ML-r²SCAN+rVV10 predicts that K(110) on LiYF4(112) (scheelite structure) (remark: this method failed a lab check) has an interfacial work of separation of 0.25 J m-2.
ML-r²SCAN+rVV10 predicts that Bi(0001) on ScN(001) (rock salt structure) (remark: this method failed a lab check) has an interfacial work of separation of 0.48 J m-2.
ML-r²SCAN+rVV10 predicts that CuAu(101) on top of ZrC(110) (remark: this method failed a lab check) has an interfacial work of separation of 3.08 J m-2.
ML-r²SCAN+rVV10 gives Rh(001) on top of W-terminated W2B(001) (remark: this method failed a lab check) an interfacial work of separation of 6.38 J m-2.
ML-r²SCAN+rVV10 predicts that Au(111) on top of Hf-terminated HfB2(0001) (remark: this method failed a lab check) has an interfacial work of separation of 4.34 J m-2.
ML-r²SCAN+rVV10 predicts that Pb(111) on top of ThO2(111) (remark: this method failed a lab check) has an interfacial work of separation of 0.46 J m-2.
ML-r²SCAN+rVV10 gives Rh(001) on top of CdF2(110) (remark: this method failed a lab check) an interfacial work of separation of 1.31 J m-2.
ML-r²SCAN+rVV10 predicts that Bi(0001) on MoC(10−10) (tungsten carbide structure) (remark: this method failed a lab check) has an interfacial work of separation of 1.07 J m-2.
ML-r²SCAN+rVV10 gives Ni(001) on Ti-ended Ti2GaC(0001) (211 MAX structure) (remark: this method failed a lab check) an interfacial work of separation of 5.56 J m-2.
ML-r²SCAN+rVV10 gives Bi(0001) on Ti-ended Ti2AlN(0001) (211 MAX structure) (remark: this method failed a lab check) an interfacial work of separation of 1.92 J m-2.
ML-r²SCAN+rVV10 predicts that NiAl(110) on top of ZrN(110) (remark: this method failed a lab check) has an interfacial work of separation of 2.90 J m-2.
ML-r²SCAN+rVV10 predicts that Mo(110) on top of C-terminated Ti3AlC(001) (remark: this method failed a lab check) has an interfacial work of separation of 4.38 J m-2.
ML-r²SCAN+rVV10 gives Sb(0001) on top of AlPO4(10−12) (remark: this method failed a lab check) an interfacial work of separation of 0.19 J m-2.
ML-r²SCAN+rVV10 gives Co(0001) on BaO(001) (rock salt structure) (remark: this method failed a lab check) an interfacial work of separation of 0.97 J m-2.
ML-r²SCAN+rVV10 predicts that Ce(001) on top of CaWO4(001) (remark: this method failed a lab check) has an interfacial work of separation of 1.56 J m-2.
ML-r²SCAN+rVV10 gives Ag(001) on Si-ended La2SiO5(010) (X1 oxyorthosilicate structure) (remark: this method failed a lab check) an interfacial work of separation of 0.67 J m-2.